Machine-learning estimates for possibly hypothetical materials:

ordered Ba<sub>0.5</sub>Sr<sub>0.5</sub>Mg<sub>2</sub>V<sub>6</sub> [I4/m] was studied in ML-r²SCAN, where its predicted energy gap equals 0.00 eV. Within ML-r²SCAN+rVV10 with HSE06 band edges, orthorhombic perovskite-structured lanthanum gallate (120) with a CuZn(110) overlayer is found to have an E<sub>c</sub> − E<sub>F</sub> at the interface of 2.37 eV. the Zn-Ga compound Zn<sub>2</sub>Ga [I4/mmm] was studied in ML-r²SCAN, where its electrical resistivity at 300 K equals 7.3 μΩ-cm. Within ML-r²SCAN+rVV10, NaAg2Cl3 [P-3] is found to have an E<sub>form</sub> of -1.12 eV atom⁻¹. Within ML-r²SCAN+rVV10, amorphous Ga<sub>28</sub>P<sub>22</sub>Sb<sub>19</sub>Se<sub>31</sub> (remark: a learned potential made the glass) is found to have an elastic modulus (E) of 43.9 GPa. monolayer SnO on Sn(101) was studied in ML-r²SCAN+rVV10, where its unrelaxed work of adhesion equals 0.34 J/m². Within ML-HSE06, RbCTeO<sub>3</sub>F<sub>4</sub> [P-1] is found to have an optical permittivity ε<sub>opt</sub> of 2.31. Within ML-HSE06, Ca3BaPd12O32 [C2/m] is found to have an E<sub>form</sub> of -0.75 eV atom⁻¹. amorphous SiBZrO<sub>x</sub>N<sub>y</sub> (Si:B:Zr = 54:37:9, O:N = 60:40) was studied in ML-r²SCAN (remark: a learned potential made the glass), where its static dielectric constant equals 6.12. Within ML-r²SCAN+rVV10, Co2Si-structured dinickel silicide (100) with an iridium(111) overlayer (remark: this method failed a lab check) is found to have an interface separation energy of 4.21 J/m². CaMnTl<sub>4</sub>S<sub>8</sub> (calcium manganese thallium sulfide) [R3m] was studied in ML-r²SCAN, where its predicted energy gap equals 0.00 eV. Within ML-r²SCAN+rVV10, a barium trisulfide (001) [P-42<sub>1</sub>m]/ScAuSn(110) [F-43m] stack (remark: this method failed a lab check) is found to have a work of separation per unit area of 1.90 J/m². Within ML-r²SCAN+rVV10 with HSE06 band edges, R-3m RbSmO2(10-14) on F-43m YPtSb(110) (remark: 4f levels left out) is found to have a barrier height for holes going from RbSmO<sub>2</sub> to YPtSb of -3.57 eV. Within ML-r²SCAN+rVV10, amorphous C<sub>0.58</sub>Si<sub>0.42</sub> (2.724 g/cc) (remark: a learned potential made the glass) is found to have an elastic modulus (E) of 279 GPa. the Hf-Mn-Co compound Hf<sub>3</sub>Mn<sub>19</sub>Co<sub>2</sub> [P4/nmm] was studied in ML-r²SCAN, where its B<sub>0</sub> equals 86 GPa. Within ML-r²SCAN+rVV10, an iron platinum (100) [P4/mmm]/copper zinc germanium selenide (101) [I-42m] stack (remark: this method failed a lab check) is found to have a work of separation per unit area of 2.23 J/m². a BaZr<sub>x</sub>Ti<sub>1−x</sub>O<sub>3</sub> (x = 0.25)/lead metastannate heterostructure on LaInO<sub>3</sub>(001) was studied in an ML model of a dielectric-dependent hybrid+SOC (remark: this method failed a lab check), where its barrier height for electrons going from BaZr<sub>0.25</sub>Ti<sub>0.75</sub>O<sub>3</sub> to PbSnO<sub>3</sub> equals 0.06 eV. Within ML-r²SCAN, amorphous Ta<sub>0.52</sub>Sc<sub>0.23</sub>Ti<sub>0.13</sub>Al<sub>0.12</sub>O<sub>2.085</sub> (remark: a learned potential made the glass) is found to have a predicted bandgap with tail states of 3.43 eV. Within ML-r²SCAN, the (011) face of Ti-Zn-Ni-Ag compound TiZn<sub>4</sub>Ni<sub>2</sub>Ag [Pm] is found to have a surface energy σ of 1.41 J/m². Cs<sub>2</sub>RbTeSe<sub>2</sub> [I4/mmm] was studied in ML-r²SCAN and r²SCAN+rVV10, where its optical permittivity ε<sub>opt</sub> equals 4.07. The (001) face of Ba<sub>8</sub>Mn<sub>4</sub>O<sub>13</sub> (barium manganese oxide) [C2] (from the bulk band edges) was studied in ML-r²SCAN+U, where its ionisation energy equals 3.05 eV. Sc<sub>8</sub>CO<sub>3</sub>N<sub>3</sub> [R-3m] was studied in ML-r²SCAN, quasi-harmonic to first order, where its mean linear thermal expansion coefficient at 300 K from r2SCAN equals 7.9 ppm/°C. amorphous Al<sub>0.44</sub>Ca<sub>0.4</sub>Si<sub>0.16</sub>O<sub>1.38</sub> was studied in ML-r²SCAN+rVV10 (remark: a learned potential made the glass), where its formation energy E<sub>f</sub> equals -3.26 eV atom⁻¹. MoCr4Pt [F-43m] was studied in ML-r²SCAN, where its B<sub>0</sub> equals 258 GPa.